None of the values below was calculated or measured; each is a machine-learned estimate of what the named method would yield. Some random noise has been added.

ML-predicted HSE06 puts the pairing energy (positive if bound) for neutral pair from neutral constituents for an interstitial B atom next to a substitutional Pd atom (Bᵢ–Pd_Si) in elemental silicon at 3.51 eV.
ML-predicted HSE06 puts the total binding energy for the vacancy-centred SeNV cluster in diamond-cubic Ge (remark: all defects neutral) at about 4.0 eV.
Result for the Zn_i defect trapped by a vacancy decorated with three Ga on adjacent substitutional sites in diamond cubic elemental silicon (Fd-3m), ML-predicted HSE06 level, interstitial trapping energy (energy before capture minus energy after, neutral charge states throughout): 3.69 eV.
If ML-predicted HSE06 is used for a Mn-for-Si substitution next to an interstitial S atom (Mn<sub>Si</sub>–S<sub>i</sub>) in zinc-blende SiGe (ordered arrangement of the alloy atoms), the resulting binding energy (neutral defects, positive means attraction) is about 1.57 eV.
The ML-predicted HSE06 result for the binding energy of the complex (neutral pair from neutral constituents, positive means attraction) of the (Se_{Si} + Sc_{i}) complex in zincblende SiGe (long-range-ordered alloy) is 1.2 eV.
Property: interstitial trapping energy (energy before capture minus energy after, neutral charge states throughout); system: a cluster of one N substituted next to a vacancy in elemental silicon-I with an interstitial B atom attached; ML-predicted HSE06 value: 5.3 eV.
Within the ML-predicted HSE06 approximation, the stepwise interstitial binding energy for W at an interstitial site attached to a vacant site bordered by two S in substitutional positions in Si-I (remark: all defects neutral) takes the value about 2.1 eV.
The ML-predicted HSE06 result for the binding energy (positive if they attract) (between neutral defects) of interstitial B next to interstitial Fe in zinc-blende SiGe (F-43m, an ordered alloy) is about 2.4 eV.
For a F-on-Si substitution neighboring the Mn interstitial in zinc-blende Si0.5Ge0.5 (F-43m, alloy in an ordered configuration), the binding energy (positive if they attract) (between neutral defects) expected from ML-predicted HSE06 is 2.09 eV.
We report the ML-predicted HSE06 complex binding energy for neutral defects (positive = bound) for a substitutional Mg impurity complexed with an Ag interstitial defect in diamond cubic Si as 2.3 eV.
For the Li–Sb complex (Li_i–Sb_Ge) in α-germanium, the ML-predicted HSE06 association energy (neutral defects, isolated defects minus complex) is about 0.36 eV.
Q: What is the ML-predicted HSE06 complex binding energy (positive = bound) for neutral defects for the Hf(Ge)–Mnᵢ pair in α-germanium? A: 1.49 eV.
Our ML-predicted HSE06 estimate of the complex binding energy (neutral defects, positive if bound) for the complex formed by a substitutional Se impurity and a substitutional Ru impurity in Si-I is about 1.72 eV.
For the $\mathrm{Fe_{Ge}}$-$\mathrm{Sr_{Ge}}$ associate in α-germanium, the ML-predicted HSE06 E$_{bind}$ (positive means attraction) for neutral pair from neutral constituents is 1.4 eV.
For a vacancy with four B on neighbouring lattice sites in diamond cubic silicon with an extra vanadium atom between lattice sites attached, the interstitial trapping energy (energy before capture minus energy after, neutral charge states throughout) at the ML-predicted HSE06 level of theory is about 3.7 eV.
Using ML-predicted HSE06, we find that the binding energy (positive if they attract) (between neutral defects) for the F-Cu pair (FSi–CuSi) in Si-I is about 1.9 eV.
If ML-predicted HSE06 is used for the Pt_i defect bound to a monovacancy with four C substituted in its first shell in Si (remark: all defects neutral), the resulting interstitial trapping energy is 0.90 eV.
The ML-predicted HSE06 data give the association energy (neutral pair from neutral constituents, energy released on pairing) for Ba on Si's site next to Cd on Si's site in zinc-blende SiGe (F-43m, an ordered alloy) as 0.7 eV.
